ML-r²SCAN+rVV10 gives orthorhombic PtSnO (Pmma) a bulk modulus of 137 GPa.
ML-r²SCAN+rVV10 predicts that amorphous Si43N26H31 at 2.262 g/cm³ (remark: a learned potential made the glass) has a Young's modulus of 105 GPa.
ML-r²SCAN+U, with HSE06's ε∞ gives orthorhombic Na2HgMnF6 (Pna21) a static permittivity of 7.7.
ML-DFT (r2SCAN) gives a dilute Co solute in hexagonal Ru (P63/mmc) a heat of solution from its element of 0.57 eV.